Estimated by a model fitted to DFT

estimated r2SCAN+rVV10 gives cubic SnTe (100)/orthorhombic ThSe₂ (001) an interface separation energy of 0.7 J/m². estimated r2SCAN+rVV10 gives Cmm2 V2MoO8(010) on I41/a SrWO4(001) an interface separation energy of 0.8 J/m². estimated r2SCAN+rVV10 gives cubic Fe (100)/C-type Lu₂O₃ (100) (remark: this method failed a lab check: work of separation) an interface separation energy of 1.1 J/m². estimated r2SCAN+rVV10 gives tetragonal Ni₂B (101)/marcasite-type NiSb₂ (010) an interface separation energy of 2.5 J/m².